Estimates for ideal, clean interfaces

Task: estimate the estimated r2SCAN+rVV10 result for YPt₃ (100) (Pm3̄m) grown on AlGaAs₂ (001) (P4̄m2) [zincblende (100)] (remark: this method failed a lab check: work of separation).
Answer: work of separation per unit area 2.5 J m-2

Task: estimate the estimated r2SCAN+rVV10 result for TiAl (001) (P4/mmm) grown on Al (111) (Fm3̄m).
Answer: work of separation per unit area 3.9 J m-2

Q: What does estimated r2SCAN+rVV10 give for Pm-3m TiRu(100) on Cmcm V2B3(010)?
A: The work of separation per unit area is 7.1 J m-2.

Q: What does estimated r2SCAN+rVV10 give for LiTa₃O₈ (010) (C2/c) grown on YF₃ (010) (Pnma)?
A: The work of separation per unit area is 0.6 J m-2.